The following values are all machine-learning estimates of the named functional's results, rather than calculations or measurements. Some random noise has been added.

[estimated r2SCAN+rVV10] The work of separation (relaxed separated slabs minus the joined interface, per unit area, with the impurity on its preferred side) for Co(0001) deposited over 13.0 atoms/nm² of hydrogen on WSi2(001) (molybdenum disilicide type) (remark: this method has passed no lab check, and failed one on pairs that react) is 2.0 J m-2.
Estimated r2SCAN+rVV10 puts the relaxed work of separation for the Zr(0001)-on-Ti-terminated TiB2(0001) (aluminium diboride type) interface carrying an amount of chromium equivalent to 0.58 ML (remark: this method has passed no lab check, and failed one on pairs that react) at 4.35 J m-2.
When sodium at an interstitial site attached to the vacancy-dopant cluster ZnV in diamond-cubic Ge (Fd-3m) is treated with estimated HSE06 hybrid DFT, the interstitial trapping energy (energy before capture minus energy after, neutral charge states throughout) is 2.02 eV.
The association energy for neutral defects (isolated defects minus complex) that estimated HSE06 hybrid DFT assigns to a pair made of an interstitial oxygen atom and an interstitial iron atom in 4H-SiC (#186) is 2.3 eV.
The segregation energy (minimum dopant energy over interface sites minus its energy within the semiconductor) for the O_i defect sitting between the Ho2Si2O7 film and the Si(001) surface (remark: an idealized interface; a learned potential made the glass), according to estimated r2SCAN meta-GGA, is about -1.48 eV.
Estimated HSE06 hybrid DFT puts the binding energy (positive if they attract) (between neutral defects) for a Hf–Ta defect pair (Hf_i–Ta_Si) in Si at 1.37 eV.
The estimated HSE06 hybrid DFT functional places the binding energy E_b for neutral defects (positive if bound) for the Ag-Te pair (Ag_i–Te_O) in sinoite (disilicon dinitride oxide) at -0.4 eV.
If estimated r2SCAN meta-GGA is used for a single sulfur interstitial where K meets Si(001) (remark: an idealized interface), the resulting bulk-to-interface segregation energy is -5.1 eV.
